Machine-learning estimates, not calculations

Task: estimate the ML-predicted r²SCAN+rVV10 result for P63/mmc Mg(0001) on I-4 ZnGa2Se4(100) (remark: this method failed a lab check: work of separation).
Answer: work of separation 0.68 J/m²

Task: estimate the ML-predicted r²SCAN+rVV10 result for RuO2(100) [P42/mnm] with a SrGa4(112) [I4/mmm] overlayer.
Answer: work of separation 1.92 J/m²